Estimates from a network trained on simulations for possibly hypothetical materials.

LaIrSi (P4/nmm)
functional: ML-r2SCAN
DOS at EF: 0.362 per eV per atom

InAs3O9 (Cc)
functional: ML-r2SCAN
frequency of the most intense IR-active phonon: 849 1/cm